Estimates, from a fitted model

# ML-estimated band gap [eV]; ML-estimated incompressibility [GPa]
ClHgI: 3.11 13.3
Al₂GePbSe₆: 2.03 31.7
CuIn₀.₆₁Ga₀.₃₉S₂: 1.80 76
AgCdAlSe3: 2.12 55
(PH4)2Cr2O7: 3.15 33.3
CsAl₀.₂₄W₁.₇₆O₆: 3.41 73
Nd₂S₀.₉O₂.₁: 4.30 115
CuIn₀.₉₇Ga₀.₀₃Se₂: 1.03 56
K4.25Rb0.75SnAs3: 0.89 18.6
Cs₃Sb₀.₈Bi₁.₂Cl₉: 2.83 15.1
K₀.₉₅Cs₀.₀₅Ge₂P₃: 1.50 32.7
CsK2SiF7: 9.28 27.9
Al2Te2Se: 2.33 31.2
CuIn0.33Al0.67Se2: 1.88 66
ErS₄V: 1.47 60
La₂O₄Sr (#33): 5.08 94
Cs₂SnI₄.₂₁Br₁.₇₉: 1.45 10.4
Te0.98Se0.02: 0.35 19.5
NaLaSiSe₃.₂₅S₀.₇₅: 2.96 32.3
RbPbBr₀.₄Cl₂.₆: 3.10 19.3
K0.2Rb0.8I: 5.65 11.4
HfNd₂O₅: 4.81 141
Na₃.₆Li₀.₄MgSi₂O₆: 6.13 70
Pb₀.₇Sr₀.₃S: 1.62 51